Mg₂CuO₃ (Cmcm) by ML-r²SCAN, without spin-orbit coupling, over all directions → electron effective mass 2.8 m₀
MnScZr2N4 (P-1), neutral N vacancy, N-rich by ML-r²SCAN → E_f 3.0 eV
P4/nmm TaMoN(001) on Imma SiB3(010) by ML-r²SCAN+rVV10 with HSE06 band edges (remark: this method failed a lab check) → n-type SBH 1.1 eV
ordered YAgGe₀.₅Si₀.₅ (P6̄m2) by ML-r²SCAN+rVV10 → incompressibility 90 GPa